Surrogate-model predictions for possibly hypothetical materials (not simulated directly)

monoclinic As₂Te₃ (100) with a fcc Pt (111) overlayer was studied in ML-r2SCAN+rVV10 (remark: this method failed a lab check), where its interface separation energy equals 1.83 J m⁻².
Within ML-r2SCAN+rVV10, Fm-3m Al(111) on I41/amd YSi2(001) (remark: this method failed a lab check) is found to have an interface separation energy of 1.65 J m⁻².
Within ML-r2SCAN+rVV10, I41/amd ScPO4(100) on I4mm BaSrTi2O6(100) [perovskite (110)] (remark: this method failed a lab check) is found to have an interface separation energy of 1.92 J m⁻².
Amm2 BaTiO3(010) on I4/mmm Sr2TiO4(001) was studied in ML-r2SCAN+rVV10 (remark: this method failed a lab check), where its interface separation energy equals 0.83 J m⁻².
Within ML-r2SCAN+rVV10, tetragonal CoSn₂ (100) with a hexagonal WSe₂ (0001) overlayer (remark: this method failed a lab check) is found to have an interface separation energy of 0.38 J m⁻².
Within ML-r2SCAN+rVV10, P-3m1 MgBr2(0001) on Fm-3m Cu(110), fit 4 (remark: this method failed a lab check) is found to have an interface separation energy of 0.46 J m⁻².
Within ML-r2SCAN+rVV10, P63mc BeO(11-20) on I41/a BaWO4(001) (remark: this method failed a lab check) is found to have an interface separation energy of 1.00 J m⁻².
cubic BeSe (110) with a rhombohedral BaTiF₆ (011̄2) overlayer was studied in ML-r2SCAN+rVV10 (remark: this method failed a lab check), where its interface separation energy equals 0.58 J m⁻².
orthorhombic SrBi₂Ta₂O₉ (100) with a cubic TiC (100) overlayer was studied in ML-r2SCAN+rVV10 (remark: this method failed a lab check), where its interface separation energy equals 1.50 J m⁻².
Within ML-r2SCAN+rVV10, cubic Cs₂TeBr₆ (100) with a tetragonal InBi (001) overlayer (remark: this method failed a lab check) is found to have an interface separation energy of 0.15 J m⁻².
orthorhombic CaTiO₃ (001) with an orthorhombic BaZnF₄ (010) overlayer was studied in ML-r2SCAN+rVV10 (remark: this method failed a lab check), where its interface separation energy equals 0.80 J m⁻².
P-62m CaAgP(0001) on P63/mmc Nb2GaC(0001) was studied in ML-r2SCAN+rVV10 (remark: this method failed a lab check), where its interface separation energy equals 2.79 J m⁻².
monoclinic Ni₃Sn₄ (100) with a Chevrel-phase Mo₃Te₄ (101̄1) overlayer was studied in ML-r2SCAN+rVV10 (remark: this method failed a lab check), where its interface separation energy equals 1.42 J m⁻².
hexagonal Dy (0001) with a hexagonal LiPd (101̄1) overlayer was studied in ML-r2SCAN+rVV10 (remark: this method failed a lab check), where its interface separation energy equals 2.66 J m⁻².
Fm-3m LaS(100) on P63/mcm Zr5Al3C(0001) was studied in ML-r2SCAN+rVV10 (remark: this method failed a lab check), where its interface separation energy equals 1.75 J m⁻².
B2 HoRh (110) with a tetragonal Mn₂Au (110) overlayer was studied in ML-r2SCAN+rVV10 (remark: this method failed a lab check), where its interface separation energy equals 2.98 J m⁻².
orthorhombic MoO₃ (100) with a monoclinic Ni₃Sn₄ (100) overlayer was studied in ML-r2SCAN+rVV10 (remark: this method failed a lab check), where its interface separation energy equals 1.28 J m⁻².
tetragonal InGaSb₂ (112) [zincblende (110)] with a cubic NaBr (110) overlayer was studied in ML-r2SCAN+rVV10 (remark: this method failed a lab check), where its interface separation energy equals 0.45 J m⁻².
Within ML-r2SCAN+rVV10, orthorhombic SrNb₆O₁₆ (010) with a tetragonal CrO₂ (100) overlayer (remark: this method failed a lab check) is found to have an interface separation energy of 1.40 J m⁻².
Within ML-r2SCAN+rVV10, cuprite Cu₂O (110) with a tetragonal BaWO₄ (001) overlayer (remark: this method failed a lab check) is found to have an interface separation energy of 0.95 J m⁻².
Within ML-r2SCAN+rVV10, P-31m Ta2N(10-10) on P63/mmc Pm(0001) (remark: this method failed a lab check) is found to have an interface separation energy of 3.40 J m⁻².
Within ML-r2SCAN+rVV10, cubic C (110) with a tetragonal HfSiS (001) overlayer (remark: this method failed a lab check) is found to have an interface separation energy of 0.86 J m⁻².
Im-3m Mo(110) on Imm2 Cu2GeTe3(010) was studied in ML-r2SCAN+rVV10 (remark: this method failed a lab check), where its interface separation energy equals 2.32 J m⁻².
monoclinic GdNbO₄ (110) with a tetragonal TiAl₃ (001) overlayer, lattice match 3 was studied in ML-r2SCAN+rVV10 (remark: this method failed a lab check), where its interface separation energy equals 1.29 J m⁻².
Within ML-r2SCAN+rVV10, Ibam SiS2(110) on P63/mmc WS2(0001) (remark: this method failed a lab check) is found to have an interface separation energy of 0.19 J m⁻².
Within ML-r2SCAN+rVV10, cubic ScAuSn (110) with an A15 Nb₃Au (100) overlayer (remark: this method failed a lab check) is found to have an interface separation energy of 3.09 J m⁻².
Within ML-r2SCAN+rVV10, P42/mnm MgSb2O6(100) on P63/mmc BaNiO3(11-20) (remark: this method failed a lab check) is found to have an interface separation energy of 1.60 J m⁻².
orthorhombic AlGaN₂ (100) [wurtzite (11-20)] with a monoclinic B₄C (010) overlayer was studied in ML-r2SCAN+rVV10 (remark: this method failed a lab check), where its interface separation energy equals 3.37 J m⁻².
orthorhombic AlO₂H (100) with a cubic TiW (100) [bcc (100)] overlayer was studied in ML-r2SCAN+rVV10 (remark: this method failed a lab check), where its interface separation energy equals 0.99 J m⁻².
tetragonal SnO₂ (110) with a tetragonal ZnSiAs₂ (100) overlayer was studied in ML-r2SCAN+rVV10 (remark: this method failed a lab check), where its interface separation energy equals 1.19 J m⁻².
orthorhombic BaTiO₃ (100) with a cubic Co₂MnGa (100) overlayer was studied in ML-r2SCAN+rVV10 (remark: this method failed a lab check), where its interface separation energy equals 3.25 J m⁻².
Within ML-r2SCAN+rVV10, cubic NaCl (100) with a tetragonal MoO₂ (100) overlayer (remark: this method failed a lab check) is found to have an interface separation energy of 0.23 J m⁻².